A machine-learned model estimated all of the following values to approximate the stated functional; they are not calculations or measurements. Some random noise has been added.

In the case of one F atom in an interstitial position at the plane of contact between Pt (fcc) and Si(111) (remark: an idealized interface), the segregation energy per dopant atom from ML-estimated DFT (r2SCAN) is -1.3 eV.
In the ML-estimated DFT (r2SCAN) description of the vanadium interstitial at the boundary between Si(001) and a film of Y (remark: an idealized interface), the energy of segregation (dopant at the optimal interface site minus dopant in the semiconductor) is -1.91 eV.
Modelling an interstitial Pt atom at the interface that Si(110) forms with Ca₅Ge₃ (remark: an idealized interface) with ML-estimated DFT (r2SCAN), one finds that the dopant segregation energy (best interface site relative to the semiconductor interior, negative if the interface is preferred) is about -2.6 eV.
The best-site segregation energy obtained with ML-estimated DFT (r2SCAN) for interstitial Zr at the junction of Bi and Si(111) (remark: an idealized interface) is about -1.6 eV.
For substitutional N on the Si site at the boundary between Si(001) and a film of a-Al₂Mg₂O₅ (remark: an idealized interface; a learned potential made the glass), ML-estimated DFT (r2SCAN) gives the segregation energy (energy change on moving the dopant from inside the semiconductor to its most stable interface site) as about -1.5 eV.
Property: bulk-to-interface segregation energy; system: the Pt_i defect in the interfacial region of LaGa₂/Si(001) (remark: an idealized interface); ML-estimated DFT (r2SCAN) value: -2.72 eV.
The predicted segregation energy (final minus initial energy as the dopant leaves the semiconductor interior for the best interface site) for the CaGe/Si(110) interface with substitutional Ga (remark: an idealized interface), using ML-estimated DFT (r2SCAN), is -0.8 eV.
Note that the ML-estimated DFT (r2SCAN) dopant segregation energy (best interface site relative to the semiconductor interior, negative if the interface is preferred) for Si occupying one Ge site at the plane of contact between Rh₂Ge (Co2Si type) and Ge(111) (remark: an idealized interface) is -0.6 eV.
